orthorhombic Zn5SiO4(VO4)2 (space group P212121, orthorhombic) was studied in ML-r2SCAN, where its cohesive energy equals 4.9 eV/atom.
Within ML-r2SCAN, Ti16Zn13 (space group I-43m) is found to have a cohesive energy of 3.4 eV/atom.
Within ML-r2SCAN, tetragonal CsSbClF3 (space group I-42m, tetragonal) is found to have a cohesive energy of 3.6 eV/atom.
Ta2HfRu4Ge4 (space group Immm) was studied in ML-r2SCAN, where its cohesive energy equals 6.2 eV/atom.
Within ML-r2SCAN+rVV10, monoclinic Ca2LaAsO6 (space group Pc, monoclinic) is found to have a cohesive energy of 5.8 eV/atom.
SnGeSe3 (space group P-31m) was studied in ML-r2SCAN+rVV10, where its cohesive energy equals 3.5 eV/atom.
AlSnAsO4 (space group P21/m) was studied in ML-r2SCAN+rVV10, where its cohesive energy equals 5.2 eV/atom.
Within ML-r2SCAN+rVV10, trigonal TiSnMo3N6 (space group P-3, trigonal) is found to have a cohesive energy of 5.7 eV/atom.
Within ML-r2SCAN+rVV10, rhombohedral AgLaO2 (space group R-3m, rhombohedral) is found to have a cohesive energy of 5.7 eV/atom.
trigonal Ba2(LuO3)I (space group P-3m1, trigonal) was studied in ML-r2SCAN, where its cohesive energy equals 5.6 eV/atom.
rhombohedral MnWF6 (space group R-3, rhombohedral) was studied in ML-r2SCAN, where its cohesive energy equals 4.7 eV/atom.
Pd4PtAg5 (space group P-1) was studied in ML-r2SCAN, where its cohesive energy equals 3.7 eV/atom.
monoclinic Ba2Ca3Sc2 (space group C2/m, monoclinic) was studied in ML-r2SCAN, where its cohesive energy equals 2.5 eV/atom.
Within ML-r2SCAN, triclinic SnGe16Se6S15 (space group P1, triclinic) is found to have a cohesive energy of 3.6 eV/atom.
tetragonal Sr4Ca4Mg (space group I4/mmm, tetragonal) was studied in ML-r2SCAN, where its cohesive energy equals 1.9 eV/atom.
NbNi4Ir (space group F-43m) was studied in ML-r2SCAN, where its cohesive energy equals 5.7 eV/atom.
Within ML-r2SCAN+rVV10, C13H11Cl3O2 (space group P-1) is found to have a cohesive energy of 4.9 eV/atom.
orthorhombic ZrMn2N3 (space group Cmcm, orthorhombic) was studied in ML-r2SCAN, where its cohesive energy equals 5.4 eV/atom.
Within ML-r2SCAN+rVV10, C6H8ClN3S2 (space group P-1) is found to have a cohesive energy of 4.4 eV/atom.
Mn6H (space group P-4m2) was studied in ML-r2SCAN, where its cohesive energy equals 3.1 eV/atom.
Within ML-r2SCAN, La2PrVO (space group P4/mmm) is found to have a cohesive energy of 5.0 eV/atom.
Within ML-r2SCAN+rVV10, orthorhombic Li2AgCuS2 (space group Ibam, orthorhombic) is found to have a cohesive energy of 3.6 eV/atom.
monoclinic InGaNbF6 (space group C2, monoclinic) was studied in ML-r2SCAN, where its cohesive energy equals 4.5 eV/atom.
triclinic Na6AsPS2O6 (space group P1, triclinic) was studied in ML-r2SCAN, where its cohesive energy equals 4.0 eV/atom.
orthorhombic K2CdH4 (space group Pnma, orthorhombic) was studied in ML-r2SCAN, where its cohesive energy equals 2.0 eV/atom.
trigonal Sc3Zn2Ga (space group P-3m1, trigonal) was studied in ML-r2SCAN+rVV10, where its cohesive energy equals 3.7 eV/atom.
Within ML-r2SCAN, orthorhombic BaZnIn2Ge (space group Imm2, orthorhombic) is found to have a cohesive energy of 2.9 eV/atom.
orthorhombic Y3Rh3Ga8 (space group Immm, orthorhombic) was studied in ML-r2SCAN, where its cohesive energy equals 4.4 eV/atom.
RhNaB (space group Fdd2) was studied in ML-r2SCAN, where its cohesive energy equals 4.5 eV/atom.
orthorhombic Cs7Rb7P2Se4 (space group Pbca, orthorhombic) was studied in ML-r2SCAN+rVV10, where its cohesive energy equals 2.4 eV/atom.
trigonal KInSe2 (space group P3m1, trigonal) was studied in ML-r2SCAN+rVV10, where its cohesive energy equals 3.2 eV/atom.
cubic Hf2Ga5Al3 (space group I213, cubic) was studied in ML-r2SCAN, where its cohesive energy equals 4.0 eV/atom.